NiBe2H5 (space group I4); ML-r²SCAN; magnetic moment per atom: 0.000 μB per atom
Sn3AuAs2 (space group Immm); ML-r²SCAN; magnetic moment per atom: 0.000 μB per atom
AlSb (space group F-43m); ML-r²SCAN; magnetic moment per atom: 0.000 μB per atom
Ru2TaIn3 (space group P4/mmm); ML-r²SCAN; magnetic moment per atom: 0.000 μB per atom
Cu3BiFr2F11 (space group P21); ML-r2SCAN+U; magnetic moment per atom: 0.001 μB per atom
Tl2Ga (space group R-3m); ML-r²SCAN; magnetic moment per atom: 0.000 μB per atom
GaZnTi (space group I4/mmm); ML-r²SCAN; magnetic moment per atom: 0.000 μB per atom
Np3ZnRb4O12 (space group Im-3m); ML-r2SCAN+U; magnetic moment per atom: 0.000 μB per atom
Zn3Cs4F10 (space group Cmce); ML-r²SCAN; magnetic moment per atom: 0.000 μB per atom
LaCdPTe (space group P3m1); ML-r2SCAN+rVV10; magnetic moment per atom: 0.000 μB per atom
B1 CsI; ML-r2SCAN+rVV10; magnetic moment per atom: 0.000 μB per atom
Ag9La3As4P6 (space group Imm2); ML-r2SCAN+rVV10; magnetic moment per atom: 0.000 μB per atom
FeRe6Ni6Pt (space group C2/m); ML-r²SCAN; magnetic moment per atom: 0.000 μB per atom
ZrNa2S3 (space group C2/m); ML-HSE06; magnetic moment per atom: 0.000 μB per atom
ordered Sn0.5Si0.5Te (space group Cm); ML-r2SCAN+rVV10; magnetic moment per atom: 0.000 μB per atom
V6MgTe11O28 (space group R3c); ML-r2SCAN+U; magnetic moment per atom: 0.128 μB per atom
PtSeS (space group R-3m); ML-r2SCAN+rVV10; magnetic moment per atom: 0.000 μB per atom
Ti5Bi7PbO24 (space group P21); ML-r2SCANh; magnetic moment per atom: 0.001 μB per atom
Cr4CoCuS8 (space group F-43m); ML-r²SCAN; magnetic moment per atom: 0.563 μB per atom
Pt5Be3 (space group Cmmm); ML-r²SCAN; magnetic moment per atom: 0.000 μB per atom
Pd9Ag5O16 (space group P2/m); ML-r²SCAN; magnetic moment per atom: 0.002 μB per atom
SrCa2WO6 (space group P-1); ML-r²SCAN; magnetic moment per atom: 0.000 μB per atom
BiGe2O4 (space group Cm); ML-r2SCAN+U; magnetic moment per atom: 0.000 μB per atom
Co2LiNaRb4F12 (space group Fm-3m); ML-r2SCAN+U; magnetic moment per atom: 0.001 μB per atom